Estimates, from a fitted model

# ML-estimated band gap [eV]; ML-estimated modulus of elasticity [gigapascals]; ML-estimated melting temperature [K]
Cd2STe is 1.66 43.3 1349
NaLa<sub>3</sub>BeAs<sub>4</sub> is 0.74 85 1742
NaMnTe<sub>2</sub>PO<sub>8</sub> is 3.59 72 1065
CuInSe<sub>1.92</sub>Te<sub>0.08</sub> is 0.99 58 1178
Tl<sub>0.9</sub>Rb<sub>0.1</sub>AsSe<sub>2</sub> is 1.44 27.3 673
ZnSc<sub>3</sub>AgIrS<sub>8</sub> is 1.48 85 1581
RbCuPdCl5 is 1.68 18.6 613
Cu2MnSi0.1Ge0.9S4 is 2.26 74 1172
cesium hexaiodozirconate (Cs<sub>2</sub>ZrI<sub>6</sub>) is 2.30 15.9 1014
Na0.94Li0.06GdSe2 is 2.94 58 1628
KB<sub>5</sub>CaO<sub>9</sub> is 4.85 69 1202
RbYCdSe<sub>3</sub> is 2.53 41.1 1361
Sn<sub>0.12</sub>Ca<sub>0.88</sub>S is 3.24 94 1965
C<sub>40</sub>H<sub>39.9</sub>Br<sub>2.1</sub> is 3.86 11.5 405
La<sub>4</sub>S<sub>4</sub>ClF<sub>3</sub> is 2.92 104 1798
Ba<sub>7</sub>(SiSe<sub>3</sub>)<sub>5</sub> is 3.08 42.0 1421
Eu2.82Ge0.18As2S8 (space group R-3c) is 1.60 49.7 1146
B<sub>3</sub>S<sub>3</sub>N<sub>5</sub> is 3.03 26.4 526
SrAgAl3S6 is 3.43 54 1396
BaLaNaS3 is 3.39 60 1625
Cd<sub>0.97</sub>Al<sub>0.03</sub>O is 2.64 120 1584
In<sub>1.7</sub>Cu<sub>0.3</sub>S<sub>2.5</sub> is 1.42 64 1283
BaInGaSe<sub>3.97</sub>S<sub>0.03</sub> is 2.73 44.1 1293
NaIn<sub>0.2</sub>Nd<sub>0.8</sub>O<sub>2</sub> is 4.52 121 1901
CsPbBr2Cl is 2.48 20.6 795
Mg0.88Hg0.12Se is 2.67 65 1460
Li<sub>0.25</sub>Na<sub>0.75</sub>ZnBO<sub>3</sub> is 3.40 79 1253
HfZr<sub>3</sub>GeSeS<sub>8</sub> is 1.36 65 1472
EuBiW<sub>2</sub>S<sub>9</sub> is 1.45 47.7 1155
Ga(BrO<sub>3</sub>)<sub>3</sub> is 4.85 43.8 563
BaBiPO is 0.60 54 1268
YVI<sub>5</sub>O<sub>16</sub> is 3.20 53 806